Machine-learning estimates, not calculations

1. WC-type TaN, diffusion of the $\mathrm{Ca_{N}}$-$\mathrm{V_{N}}$ complex: surrogate r2SCAN migration barrier 4.26 eV
2. ZnO, diffusion of the $\mathrm{C_{Zn}}$-$\mathrm{V_{Zn}}$ complex, neutral: estimated r2SCAN migration barrier 2.49 eV